crystalline Ru₃W/amorphous ZrO₂ by ML-r2SCAN meta-GGA (remark: a learned potential made the glass) → unrelaxed W_sep 2.3 J m⁻²
amorphous Al48Se45Ti7 oxide by ML-r2SCAN+rVV10 (remark: a learned potential made the glass) → Young's modulus (Y) 68 GPa
orthorhombic Er₂OS₂ [Pnma] by ML-r2SCAN meta-GGA (remark: 4f levels left out) → predicted band-gap energy 2.4 eV
hexagonal GaLa₃(30-31) surface [P6₃/mmc] by ML-r2SCAN meta-GGA → vacuum work function 2.9 eV
Ra2Zn6Ge2SbP7 [P1], Te on Sb's site, in the growth that favours it most by ML-r2SCAN with HSE06 band edges (remark: further charges may be stable) → formation energy with the Fermi level at midgap 0.7 eV
orthorhombic Mn₃MgO₃F₅(0 1 0) surface [Cmcm], from the bulk band edges by ML-r2SCAN+U → E_vac − E_VBM 7.3 eV
monoclinic Hf₃Sr₂O₈ [C2/m], oxygen-site nitrogen, under the most favorable growth conditions for the defect by ML-r2SCAN with HSE06 band edges (remark: further charges may be stable) → formation energy with the Fermi level at midgap 1.3 eV
tetragonal BiOF (001) with an orthorhombic YCuS₂ (001) overlayer by ML-r2SCAN+rVV10 with HSE06 band edges → valence band offset (YCuS₂ relative to BiOF) 2.5 eV
(Ta,Sm)Ox-inserted amorphous SiO₂/HfO₂ (inserted cations: 75% Ta, 25% Sm) by ML-r2SCAN meta-GGA (remark: a learned potential made the glass; this method failed a lab check; the HfO2 is largely crystalline) → Vt shift -0.19 V
monoclinic C₁₀H₁₂N₂O₄Zn [P2/c] by ML-r2SCAN meta-GGA → optical permittivity ε_opt 2.8
amorphous GaZnGeOx (Ga:Zn:Ge = 47:30:23) by ML-r2SCAN meta-GGA (remark: a learned potential made the glass) → εs 11
Ag₀.₅K₀.₅NbO₃/SrHfO₃ interface, pseudomorphic on PbSn₀.₅Ti₀.₅O₃(001) by an ML model of a dielectric-dependent hybrid+SOC (remark: this method failed a lab check) → valence band offset (K₀.₅Ag₀.₅NbO₃ relative to SrHfO₃) 0.8 eV